Estimates, from a fitted model

Columns: ML-estimated mean atomic volume [Å³ per atom]; ML-estimated total thermal conductivity [W/(m K)]
BBa2ClO3 | 19.2, 2.01
Sm2InAu2 | 24, 10.4
SmP3C3BClO13 | 15.4, 3.14
BrPrSe2Sc8 | 23, 1.58
TeCl | 31, 1.14
Cs3LaAs2S8 | 31, 0.66
NaW3F13 | 14.1, 1.93
Nd2Ge2Se7 | 26, 0.84
MoS0.05Se1.95 | 20, 25.7
Li6EuRh3O9 [P2_1/c, no. 14] | 9.7, 3.63
Na4Li30Se2O23 | 9.6, 3.56
Ge0.24Cu0.76 | 12.6, 74
As3RuO | 17.2, 4.89
AlSbSeCl4 [I-4, no. 82] | 29, 0.63
Sr2Cu2TeI2O6 | 19.3, 1.43
SmTeClO3 [P4/nmm, no. 129] | 18.1, 1.32
HoAl2Rh | 18.0, 20.3
V6GaSF5 | 13.0, 2.14
VSi2BH2O7 [P2_1, no. 4] | 10.1, 2.99
NaFeCdF6 | 13.6, 2.59
PbCuF4 | 14.0, 1.28
Al3Sc0.62Y0.38 | 18.1, 65
KMn0.2Co0.8Br3 | 29, 0.80
Na4Co7As6O24 | 12.3, 2.74